Surrogate-model predictions

4H-SiC, Cl substituting for C and the Ca-on-Si substitution side by side
functional: estimated HSE06
remark: shallow levels aren't counted
thermodynamic +2/+1 level above the valence band: 0.36 eV

wurtzite ZnO, nearest-neighbor pair of interstitial nitrogen and sodium at a zinc site
functional: surrogate HSE06
remark: shallow levels aren't counted
+2/+1 level, VBM-referenced: 0.05 eV

monoclinic HfO2 (P21/c), I on O's site next to Na on Hf's site
functional: ML-estimated HSE06
remark: shallow levels aren't counted
transition level above valence band (0/-2): 2.24 eV

hafnon, HfSiO4, Sb_Hf substitutional defect as a nearest neighbour of Si substituting for O
functional: ML-estimated HSE06
remark: shallow levels aren't counted
ε(+7/+5) referenced to the valence band edge: 0.97 eV

bixbyite Y2O3, nearest-neighbor pair of a Mn interstitial and substitutional Si on the Y sublattice
functional: estimated HSE06
remark: shallow levels aren't counted
E(+2/+1) − E_VBM: 3.57 eV

rock-salt MgO, complex of B on the Mg site and substitutional O on the Mg sublattice
functional: estimated HSE06
remark: shallow levels aren't counted
transition level above valence band (-1/-2): 5.26 eV

wurtzite AlN, nearest-neighbour pair of Re occupying one Al site and substitutional Ge on the Al site
functional: surrogate HSE06
remark: shallow levels aren't counted
transition level above valence band (0/-1): 4.73 eV

wurtzite GaN (P63mc), Mg_Ga-Fe_i complex
functional: ML-estimated HSE06
remark: shallow levels aren't counted
ε(+2/+1) above the valence band maximum: 0.76 eV

Hf0.5Zr0.5O2 in hafnia's polar orthorhombic form, with Hf and Zr in alternate (001) planes, In on Hf's site next to interstitial Mn
functional: ML-predicted HSE06
remark: shallow levels aren't counted
transition level above valence band (+1/0): 3.02 eV

theta-Al2O3, complex of substitutional indium on the aluminum sublattice and an iron atom at an interstitial site
functional: estimated HSE06
remark: shallow levels aren't counted
transition level above valence band (+2/+1): 2.01 eV

tungstenite (WS2) (P63/mmc), C on S's site next to Zn on W's site
functional: ML-HSE06
remark: shallow levels aren't counted
transition level above valence band (-1/-2): 0.84 eV

diamond cubic Si (Fd-3m), substitutional Co on the Si site next to In on the Si sublattice
functional: surrogate HSE06
remark: shallow levels aren't counted
0/-1 ionization level above the VBM: 0.82 eV

α-quartz SiO2, oxygen vacancy beside niobium on the silicon site
functional: ML-HSE06
remark: shallow levels aren't counted
thermodynamic 0/-1 level above the valence band: 6.04 eV

β-Ga2O3, Ca_Ga-Mg_Ga complex
functional: surrogate HSE06
remark: shallow levels aren't counted
0/-1 thermodynamic level (from VBM): 1.1 eV

wurtzite BeO, C at a site normally held by O next to a single O interstitial
functional: surrogate HSE06
remark: shallow levels aren't counted
ε(-2/-4) above the valence band maximum: 7.22 eV

germanium, In_Ge-C_i pair
functional: surrogate HSE06
remark: shallow levels aren't counted
transition level above valence band (0/-1): 0.46 eV

cubic diamond (C), 1NN complex of the Ba-on-C substitution with one H atom in an interstitial position
functional: estimated HSE06
remark: shallow levels aren't counted
energy of the +2/+1 transition above the valence band top: 0.22 eV

monoclinic ZrO2, N on O's site next to P on Zr's site
functional: ML-estimated HSE06
remark: shallow levels aren't counted
transition level above valence band (+3/0): 1.9 eV

InGaZnO4 (P2/m), complex of Si replacing a Ga atom and a Zn vacancy, an ordered alloy
functional: ML-estimated HSE06
remark: shallow levels aren't counted
transition level above valence band (+2/-1): 0.89 eV